Output of a DFT surrogate for possibly hypothetical materials (not first-principles results):

ML-DFT (r2SCAN) gives SnBa₃O₅ (P4/ncc, No. 130) a phonon contribution to the static permittivity of 16.